Estimates, from a fitted model

Columns: ML-estimated band gap energy [eV]; ML-estimated volume per atom [Å³]; ML-estimated bulk modulus B [GPa]; ML-estimated characteristic Debye temperature [K]
Ge2Lu2Te4Se, 0.66 28 41 190
Sn3BeCs2Se8 (P212121), 2.0 32 18 150
In2Cs2S5, 2.9 31 21 160
Cs2MoO0.51Cl5.49, 1.3 30 13 140
In0.6Sc1.4O3, 5.0 12.2 180 570
Hf0.23Ti0.77Se2, 0.10 22 40 220
SrCe0.46Pr0.54FeO4 (I4/mmm), 2.1 13.6 130 430
ZrK2Cl4Br2, 3.7 30 15 170
Cd0.98Be0.02Te, 1.6 33 42 160
Sn2As2S5, 1.7 23 27 220
In0.46PB0.54, 1.8 17.1 110 450
Au0.01P0.99C4BiF10, 3.8 15.1 12 170
In9Ag2TbTe16, 0.65 34 29 160
SiS0.2O1.8, 7.0 14.9 43 520
Er3Mn3InS12, 1.6 22 67 280
BiFe2Ga3In4Se14, 1.5 26 38 200
Al2MgSe4 (I-4), 3.8 25 42 270
Al2Hg2Se5, 1.8 25 40 180
SrMgZnN2, 2.2 14.4 100 470
MoTmIO4 (C2/m), 2.1 18.2 58 250
Ga0.9979H0.0021N, 3.4 11.5 210 630
MgLa2BaO5, 5.0 15.3 110 390
Ba0.2Sr1.8ZnMoO6, 2.7 12.6 130 380
MgH4NI3, 4.1 22 12 150